## BaSr₄Pt₅ (F4̄3m)
ML-r2SCAN results
shear modulus: 24.5 GPa

## Sr₃NbVZnH₆O₁₂ (P1̄)
ML-r2SCAN results
formation energy: -2.22 eV per atom

## SrCuP₂O₇ (P2₁/c)
ML-evGW0 results
estimated band gap: 5.09 eV

## RbBa₂NCl₂ (P3̄m1)
ML-DD-RSH-CAM with spin-orbit coupling results
estimated band gap: 3.00 eV

## Si0.03125Ge0.96875/In0.1875Ga0.8125As0.25P0.75 on GaAs0.5625Sb0.4375(110)
ML-HSE06 + SOC results
remark: this method failed a lab check
hole barrier from the first layer into the second: 0.75 eV

## ZnTe/AlₓGa₁₋ₓSb (x = 0.125) interface on Zn₀.₅₆₂₅Cd₀.₄₃₇₅Te(110)
ML-HSE06 + SOC results
remark: this method failed a lab check
hole barrier from the first layer into the second: -0.72 eV

## U2Mn3FeGe4 (R-3m), Ge and U on each other's sites, charge: 0
ML-r2SCAN results
energy to exchange two nearby atoms: 2.68 eV

## NaBaAlMoO₆ (F4̄3m)
ML-TASK results
estimated band gap: 2.40 eV

## Ni(100) contact to single-layer PtSe₂
ML-r2SCAN+rVV10 results
unrelaxed work of separation: 1.83 J/m²

## YAl3C3 (P21), (010) surface
ML-r2SCAN results
surface energy: 1.95 J/m²

## Al₂GeTe (I4̄2d), Ni at the Al position (Ni_Al)
an ML model of the study of a defect (r2SCAN+rVV10, against HSE06's band edges, with one trapped carrier's self-interaction removed) results
remark: further charges may be stable
defect's formation energy in mid-gap, under the growth that favours it: 2.92 eV

## (021)-oriented Ba₂Ca₂ZrZn₂Te₃Se₅ surface (Cmc2₁), from the bulk band edges
ML-HSE06 results
ionization potential: 5.46 eV

## Sn (I4₁/amd), Pd at infinite dilution
ML-r2SCAN results
heat of solution from its element: -0.49 eV

## Sr₄TcO₆ (R3̄c)
ML-r2SCAN and HSE06 results
static dielectric constant: 14.9

## In₀.₉₃₇₅Al₀.₀₆₂₅As₀.₈₇₅P₀.₁₂₅/Cd₀.₇₅Mg₀.₂₅S₀.₆₈₇₅Se₀.₃₁₂₅ interface on InP(001)
ML-HSE06 + SOC results
remark: this method failed a lab check
electron barrier from the first layer into the second: 0.30 eV

## Sr₈LuAg₂AuO₁₂ (Cmcm), vacancy on the Ag sublattice (V_Ag), growth conditions giving the lowest defect formation energy
ML-r2SCAN with HSE06 band edges results
remark: further charges may be stable
formation energy with Fermi level in mid gap: 0.65 eV

## Ca5OS4 (Cmc21)
ML-r2SCAN results
formation energy: -2.48 eV per atom

## (310)-oriented CsZnGaAs₂ surface (C2/m)
ML-r2SCAN+rVV10 results
surface energy: 0.45 J/m²

## SrHgO2 (R-3m)
ML-r2SCAN results
electronic permittivity by r2SCAN: 3.51

## SiS₂ (P3̄m1), Ti at the Si position (Ti_Si)
an ML model of the study of a defect (r2SCAN+rVV10, against HSE06's band edges) results
remark: further charges may be stable
defect's formation energy in mid-gap, under the growth that favours it: 0.33 eV

## Sb₂₁Se₄₉Si₃₀ glass
ML-HSE06 results
remark: a learned potential made the glass
estimated gap without tail states: 2.04 eV

## SrAl₂Ge₂B₂H₆O₁₄ (R3c), Al antisite on the Sr site (Al_Sr)
ML-HSE06 results
remark: further charges may be stable
transition level above valence band (0/-1): 4.70 eV

## AlGaN₂(0001) covered by Co₂Si
ML-r2SCAN results
interface energy: 2.23 J/m²

## Sr₂MnInS₅ (Cmc2₁)
ML-HSE06 results
estimated band gap: 0.63 eV

## BaZn2Ga3W4 (Cmmm), (131) surface
ML-r2SCAN+rVV10 results
work function: 3.85 eV

## Y2Te2O7 (P2/c)
ML-r2SCAN results
shear modulus: 40.0 GPa

## Ra₂SrIrO₆ (Fmm2)
ML-PBEsol+U results
remark: without LO-TO splitting
highest zone-center phonon frequency: 747 cm⁻¹

## Ca₁₀Cr₃Ni₂Mo₁₂W₃ (C2)
ML-r2SCAN results
bulk modulus: 75 GPa

## As₉Ge₈Sb₄₀Se₄₃ glass
ML-r2SCAN+D3 results
remark: a learned potential made the glass
estimated gap without tail states: 1.25 eV

## (021)-oriented PtAu₃Zn₈ surface (Fmmm)
ML-r2SCAN results
work function: 4.47 eV

## Pmn2₁ Ag₃PSe₄(010) on a Pm3̄m TiRe(110) substrate
ML-r2SCAN+rVV10 results
remark: this method failed a lab check
work of separation: 2.80 J/m²

## Co(0001) contact to single-layer GaS
ML-r2SCAN+rVV10 with HSE06 band edges results
remark: this method failed a lab check
electron barrier: 0.64 eV